Machine-learning estimates for materials that may not exist:

[ML-r²SCAN] CeCo9Si4 in P-1: modulus of hydrostatic compression = 178 GPa
[ML-HSE06 + SOC] In0.6875Al0.3125P/In0.125Ga0.875As heterojunction on GaAs(001): estimated band gap Eg of In0.125Ga0.875As = 1.1 eV
[ML-r²SCAN shifted to the HSE06 gap] Eu2H3Br in P-3m1: ordinary-ray index of refraction at a wavelength of 589 nm = 2.7
[ML-r²SCAN] LiCrSe2 in R3m: log-log slope of magnetic moment versus volume = 0.3